Estimates, from a fitted model

# ML-estimated volume per atom [Å³]
KYCdTe3 is 34.1
ErMn4Ga8 is 15.57
BaCu(SO4)2 is 12.96
Ca2InP3H4O13 is 10.72
K2NbAgSe4 is 30.4
Dy3Mn3In2Si is 21.5
V2PtS6 is 17.60
CsAgH4SO5 is 13.33
CoCuTe3 is 22.3
Rb5NaSi2NiO8 is 17.29
HgMnAu4O6F3 is 14.47
Ba3Rh2O4 is 17.61
LuMgAsO is 17.32
Ba3PrCr2O9 is 15.59
Nd2Mn3Au5F33 is 15.21
P2_1/c Ag2As9N2.9Cl0.1O9I2 is 18.65
BaNd0.75La0.25FeCuO5.49 is 12.69
Pna2_1 Ba3La2B4S12 is 22.9
SrSiCl3F3 is 19.00
BH5Ba5NaSF3 is 19.87
KHf2As3O12 is 15.68
Si2Pd is 15.36
CsH3C6Cl2O4 is 14.31
CsAu3I7 is 38.0